Compound  Method  γ_int [J/m2]
ScAu on AlGaAs2(001)  ML-r2SCAN  0.05